rubidium terbium copper sulfide RbTb<sub>2</sub>CuS<sub>4</sub> [Cmcm, #63]; ML-r2SCAN meta-GGA; shear modulus: 34 GPa
Sr2P3 [P21/c]; ML-r2SCAN+rVV10; formation energy: -1.1 eV/atom
NH<sub>4</sub>CaCl<sub>3</sub> [R3, #146]; ML-HSE06 hybrid DFT; estimated band gap: 6.7 eV
hafnium tin lead oxide HfSnPbO<sub>6</sub> [P6<sub>3</sub>, #173]; ML-r2SCAN meta-GGA (remark: without LO-TO splitting); highest zone-center phonon: 704 cm-1